Neural-network predictions for real and hypothetical materials (not simulated directly).

Compound; Symmetry; Case; Functional; Surface formation energy [J/m2]
TiNiP; #189; (10-11) surface plane; ML-DFT (r2SCAN); 2.0
Mn2In2GeRh; #162; (11-20) surface plane; ML-DFT (r2SCAN); 1.0
Au4Ir5; #139; (1 0 0) surface plane; ML-DFT (r2SCAN); 1.5
Al7CrS12; #15; (3 1 1) surface plane; ML-DFT (r2SCAN); 0.5
Cs3Y2I9; #15; (1 0 -1) surface plane; ML-DFT (r2SCAN); 0.1
LaRh2Cu4; #139; (0 0 1) surface plane; ML-DFT (r2SCAN); 1.5
Mg15Ni10Ir2Rh3; #164; (0001) surface plane; ML-DFT (r2SCAN); 1.5
ordered Rb2Te0.5S0.5; #123; (1 1 2) surface plane; ML-DFT (r2SCAN); 0.2
LiSrPbReO6; #146; (10-11) surface plane; ML-r²SCAN+U; 0.5
Ti6ORb2; Pnnm; (121) surface; ML-r²SCAN+rVV10; 0.6
Pd8C; #225; (2 1 1) surface plane; ML-DFT (r2SCAN); 1.7
Cu2Mo2Te5; #149; (10-11) surface plane; ML-r²SCAN+rVV10; 0.4